Rough figures, taken from calculations and perturbed at random.

The E_m in the (2 0 -1) plane (upper bound) that approximate r²SCAN assigns to diffusion of interstitial N in β-gallium(III) oxide (C2/m, q = +3) is about 1.83 eV.
With the approximate r²SCAN functional, the dopant–vacancy binding energy (positive for a bound pair) for Ru-vacancy-assisted migration of Ru-site Pt in hcp ruthenium (P6_3/mmc) works out to about 0.3 eV.
The value we adopt for the approximate r²SCAN three-dimensional diffusion barrier (upper limit) of N-vacancy-assisted migration of N-site As in β-silicon nitride (P6_3/m, q = +1) is 5.0 eV.
When Sb_Ge at the a-Ti0.50(Si,Ge)0.50/Si0.5Ge0.5 contact (plane 4, site 3, 1 Ge + 3 Si neighbours, sample 6) is treated with approximate HSE06 (VASP, unrelaxed), the electron barrier height shift is -0.78 eV.
Question: For Sn on Zn's site next to a vacancy of Zn in wurtzite ZnO (P63mc), what is the E_b (Sn_{Zn}²⁺ + Vac_{Zn}⁰ → (Sn_{Zn}-Vac_{Zn})²⁺, > 0 is attractive) in approximate PBE0? Answer: about 0.86 eV.
In the approximate r²SCAN with HSE06 band edges description of CaSn3 on diamond(110) (remark: this method failed its lab check), the p-type Schottky barrier is 1.18 eV.
